Output of a DFT surrogate for known or invented materials (not calculations):

## amorphous SiO₂/HfO₂ interface modified by an oxide layer of 75 at.% P and 25 at.% La on a cation basis
ML-r2SCAN meta-GGA results
remark: a learned potential made the glass; this method failed a lab check; the HfO2 is largely crystalline
threshold voltage shift: -0.541 V